Estimates for ideal, clean interfaces

## film of TiC (100) on Sr3As4 (010)
ML-predicted r²SCAN+rVV10 results
remark: this method failed a lab check: work of separation
ideal work of separation (W_sep): 0.8 J m⁻²

## film of ZrRh3 (110) on BaSrTi2O6 (100) [perovskite (110)]
ML-predicted r²SCAN+rVV10 results
remark: this method failed a lab check: work of separation
ideal work of separation (W_sep): 2 J m⁻²